Values estimated by a neural network (not simulated directly).

ML-r2SCAN run on triclinic Y₂Sr₆Zn [P1̄] finished: imaginary part of the interband dielectric function at 1.25 eV = 20.7
ML-r2SCAN run on HfZrRu2 [Fm-3m] finished: imaginary part of the interband dielectric function at 1.25 eV = 27.0
ML-r2SCAN run on tetragonal Mg₂Pt₄GaGe [P4/mmm] finished: imaginary part of the interband dielectric function at 1.25 eV = 18.5
ML-r2SCAN run on rhombohedral La₃Sc₆Zn₁₄Ni₆Pt₇ [R3̄m] finished: imaginary part of the interband dielectric function at 1.25 eV = 29.6
ML-r2SCAN run on orthorhombic Ta₂GaFe₄Ni₅Ir [Cmmm] finished: imaginary part of the interband dielectric function at 1.25 eV = 37.1
ML-r2SCAN run on tetragonal Ti₂Cu₂Ag [P4/m] finished: imaginary part of the interband dielectric function at 1.25 eV = 30.7
ML-r2SCAN run on tetragonal ZrTlZnPdO [P4/mbm] finished: imaginary part of the interband dielectric function at 1.25 eV = 17.6
ML-r2SCAN run on Sc2NiPd [P4/mmm] finished: imaginary part of the interband dielectric function at 1.25 eV = 8.7
ML-r2SCAN run on hexagonal LaRh₃Ga₂ [P6/mmm] finished: imaginary part of the interband dielectric function at 1.25 eV = 26.6
ML-r2SCAN run on HfMg2SiSnRh5Au2 [P1] finished: imaginary part of the interband dielectric function at 1.25 eV = 26.2
ML-r2SCAN run on Sc2TaZn3 [P21] finished: imaginary part of the interband dielectric function at 1.25 eV = 27.8
ML-r2SCAN run on La2MgSi3 [Fmmm] finished: imaginary part of the interband dielectric function at 1.25 eV = 26.4
ML-r2SCAN run on Cu6ZnGa [P-6m2] finished: imaginary part of the interband dielectric function at 1.25 eV = 18.8
ML-r2SCAN run on monoclinic La₂Al₃AgIrPd₃Au [C2/m] finished: imaginary part of the interband dielectric function at 1.25 eV = 26.0
ML-r2SCAN run on Y2Hf2Cu2O [I4/mmm] finished: imaginary part of the interband dielectric function at 1.25 eV = 21.1
ML-r2SCAN run on HfLaIr6 [Amm2] finished: imaginary part of the interband dielectric function at 1.25 eV = 48.6
ML-r2SCAN run on monoclinic Y₂Cd₄₂In₁₄Fe₈Cu [Cm] finished: imaginary part of the interband dielectric function at 1.25 eV = 47.0
ML-r2SCAN run on tetragonal Ca₂InGa₃Sn₄ [P4̄m2] finished: imaginary part of the interband dielectric function at 1.25 eV = 22.3
ML-r2SCAN run on rhombohedral TaNbCrIr [R3m] finished: imaginary part of the interband dielectric function at 1.25 eV = 41.7
ML-r2SCAN run on cubic MgGaRhZn [F4̄3m] finished: imaginary part of the interband dielectric function at 1.25 eV = 6.4
ML-r2SCAN run on tetragonal Ca₄Pt₃In [P4/mmm] finished: imaginary part of the interband dielectric function at 1.25 eV = 28.4
ML-r2SCAN run on cubic Sc₅Au₄Ge [I2₁3] finished: imaginary part of the interband dielectric function at 1.25 eV = 24.4
ML-r2SCAN run on hexagonal Ti₁₃V₃Zn₃SbPd [P6̄2m] finished: imaginary part of the interband dielectric function at 1.25 eV = 35.9
ML-r2SCAN+rVV10 run on monoclinic CuIrTe₄ [C2/m] finished: imaginary part of the interband dielectric function at 1.25 eV = 37.2